Surrogate-model predictions

According to surrogate HSE06, the Al_Zr–Oᵢ complex in monoclinic ZrO₂ (remark: shallow levels aren't counted) has a transition level above valence band (-1/-3) of 2.73 eV.

According to surrogate HSE06, the V_Si–Kᵢ complex in c-Si (remark: shallow levels aren't counted) has a transition level above valence band (+1/0) of 0.24 eV.

At the estimated HSE06 level, a selenium substitutional on silicon complexed with a vanadium substitutional on silicon in 4H-SiC (space group No. 186) (remark: shallow levels aren't counted) shows a transition level above valence band (+2/+1) of 1.07 eV.

According to ML-HSE06, Li on Mo's site next to Si on Mo's site in 2H-MoS2 (space group P63/mmc) (remark: shallow levels aren't counted) has a transition level above valence band (-2/-3) of 1.15 eV.

According to surrogate HSE06, the Beᵢ–Nᵢ complex in monoclinic HfO₂ (remark: shallow levels aren't counted) has a transition level above valence band (+5/+4) of 0.73 eV.

According to surrogate HSE06, the F_O–Sc_Al complex in α-Al₂O₃ (remark: shallow levels aren't counted) has a transition level above valence band (+1/-1) of 6.97 eV.

At the estimated HSE06 level, Ba on Si's site next to Sc on Si's site in α-quartz SiO2 (space group P3221) (remark: shallow levels aren't counted) shows a transition level above valence band (-1/-2) of 3.67 eV.

According to ML-HSE06, the Ag_Zr–F_O complex in hafnium zirconium oxide HfZrO₄ (space group No. 7) (alloy in an ordered configuration) (remark: shallow levels aren't counted) has a transition level above valence band (-1/-2) of 1.65 eV.

According to ML-predicted HSE06, the Ca_In–Mo_In complex in bixbyite In₂O₃ (remark: shallow levels aren't counted) has a transition level above valence band (+2/+1) of 2.02 eV.

According to ML-predicted HSE06, the B_Al–Feᵢ complex in wurtzite AlN (remark: shallow levels aren't counted) has a transition level above valence band (+1/0) of 3.48 eV.

At the ML-estimated HSE06 level, the C_Ga–Liᵢ complex in β-Ga₂O₃ (space group No. 12) (remark: shallow levels aren't counted) shows a transition level above valence band (+2/0) of 3.91 eV.

According to ML-HSE06, the Fe_Hf–Nb_Hf complex in HfSiO₄ (space group No. 141) (remark: shallow levels aren't counted) has a transition level above valence band (-1/-2) of 4.4 eV.

At the ML-HSE06 level, the In_Ga–Niᵢ complex in wurtzite GaN (remark: shallow levels aren't counted) shows a transition level above valence band (+2/+1) of 0.81 eV.

According to estimated HSE06, As on O's site next to Ta on Ga's site in InGaZnO4 (space group P2/m) (an ordered alloy) (remark: shallow levels aren't counted) has a transition level above valence band (+7/+5) of 0.41 eV.

At the estimated HSE06 level, In on Sn's site next to La on Sn's site in α-SnO (space group P4/nmm) (remark: shallow levels aren't counted) shows a transition level above valence band (0/-2) of 0.59 eV.

According to surrogate HSE06, the N_C–O_C complex in C (space group No. 227) (remark: shallow levels aren't counted) has a transition level above valence band (+1/0) of 2.21 eV.

According to estimated HSE06, the Au_Ge–F_Ge complex in diamond-cubic Ge (space group No. 227) (remark: shallow levels aren't counted) has a transition level above valence band (+1/0) of 0.29 eV.

At the ML-predicted HSE06 level, the P_Al–V_La complex in rhombohedral perovskite LaAlO₃ (remark: shallow levels aren't counted) shows a transition level above valence band (+2/+1) of 0.29 eV.

At the ML-HSE06 level, the Re_Ce–Zr_Ce complex in cubic CeO₂ (remark: shallow levels aren't counted) shows a transition level above valence band (+2/+1) of 2.7 eV.